Estimated by a model fitted to DFT

We ran ML-estimated HSE06 on the La interstitial in charge state +3 in SiGe (F-43m) (ordered zinc-blende) and found that its migration energy is 1.7 eV.
When the Cr-on-C substitution in the first coordination shell of the Li_i defect in 4H-SiC is calculated with ML-HSE06, the charge-neutral pair binding energy is 1.59 eV.
We ran ML-r2SCAN on W_int^0 in YF3 (Pnma) (orthorhombic) and found that its energy barrier for diffusion (excluding formation) is 1.34 eV.
We ran ML-HSE06 on Ge on Al's site next to a vacancy of Al in θ-Al2O3 (remark: shallow levels aren't counted) and found that its thermodynamic +2/+1 level above the valence band is 0.05 eV.